Estimated by a model fitted to DFT

1. indium monophosphide (InP), V(P)-mediated Cl(P) diffusion, 1- charge state: estimated r²SCAN migration barrier 2.31 eV
2. red copper oxide (Cu2O) [Pn-3m], interstitial Nb diffusion, cuprite, 3+ charge state: ML-r²SCAN migration barrier 1.07 eV
3. carborundum (SiC) [F-43m], V(C)-mediated Na(C) diffusion, 3C, 1+ charge state: ML-predicted r²SCAN migration barrier 5.44 eV
4. gallium sesquioxide (Ga2O3) [C2/m], interstitial Al diffusion, β-phase, 1+ charge state: estimated HSE migration barrier 1.19 eV
5. magnesium monoxide (MgO), interstitial Ni diffusion, 1+ charge state: ML-estimated HSE migration barrier 0.27 eV
6. In2O3 [Ia-3], N migration by the interstitial mechanism, bixbyite, charge +1: ML-predicted r²SCAN migration barrier 1.71 eV
7. gallium(III) antimonide (GaSb), V(Ga)-mediated Re(Ga) diffusion, 2+ charge state: ML-predicted HSE migration barrier 1.98 eV
8. yttrium sesquioxide (Y2O3) [Ia-3], interstitial vanadium diffusion, bixbyite, neutral charge state: surrogate r²SCAN migration barrier 1.62 eV
9. Si [Fd-3m], Ag migration by the vacancy mechanism, diamond-cubic, on Si's site, paired with a vacancy of Si, charge -1: ML-estimated r²SCAN migration barrier 1.67 eV
10. titanium disilicide (TiSi2) [Fddd], V(Si)-mediated Co(Si) diffusion, C54: ML-predicted r²SCAN migration barrier 1.28 eV
11. aluminium arsenide (AlAs), interstitial Sn diffusion, neutral charge state: estimated r²SCAN migration barrier 0.87 eV
12. boron nitride (BN) [P6_3/mmc], interstitial Cu diffusion, hexagonal, 1- charge state: ML-estimated r²SCAN migration barrier 0.14 eV
13. lithium metatantalate (LiTaO3) [R3c], interstitial Ga diffusion, rhombohedral, 3+ charge state: surrogate r²SCAN migration barrier 1.89 eV
14. cobalt disilicide (CoSi2) [Fm-3m], V(Co)-mediated C(Co) diffusion, fluorite-type: ML-estimated r²SCAN migration barrier 2.76 eV
15. Al2O3 [C2/m], W migration by the interstitial mechanism, θ-phase, charge +6: estimated r²SCAN migration barrier 2.72 eV
16. tantalum(IV) carbide (TaC) [Fm-3m], V(C)-mediated Ag(C) diffusion, rock-salt: ML-estimated r²SCAN migration barrier 4.2 eV
17. zinc monoxide (ZnO), V(Zn)-mediated Si(Zn) diffusion, 2- charge state: ML-predicted HSE migration barrier 2.04 eV
18. cadmium(II) telluride (CdTe), V(Cd)-mediated Si(Cd) diffusion, neutral charge state: estimated r²SCAN migration barrier 1.99 eV
19. GaP [F-43m], Mn migration by the interstitial mechanism, zinc-blende, charge +1: surrogate r²SCAN migration barrier 0.56 eV
20. Si3N4 [P63/m], I migration by the interstitial mechanism, β-phase, charge +1: ML-predicted r²SCAN migration barrier 0.25 eV
21. titanium(III) nitride (TiN), V(Ti)-mediated P(Ti) diffusion: surrogate r²SCAN migration barrier 3.5 eV
22. GaAs [F-43m], Pd migration by the interstitial mechanism, zinc-blende, charge +2: estimated HSE migration barrier 0.66 eV
23. HfO2 [P21/c], Fe migration by the interstitial mechanism, monoclinic, charge 0: surrogate r²SCAN migration barrier 2.31 eV
24. Ge [Fd-3m], Hf migration by the vacancy mechanism, diamond-cubic, on Ge's site, paired with a vacancy of Ge, charge -2: estimated r²SCAN migration barrier 1.71 eV